Approximate values from a learned model for materials that may not exist (not first-principles results).

When a dilute Mo solute in Hf (space group P63/mmc) is calculated with ML-DFT-r2SCAN, the heat of solution ΔH$_{sol}$ from the pure element is 1.16 eV.
We ran ML-DFT-r2SCAN on a dilute solid solution of palladium in elemental tin (Sn) (space group I4$_1$/amd) and found that its heat of solution ΔH$_{sol}$ from the pure element is -0.49 eV.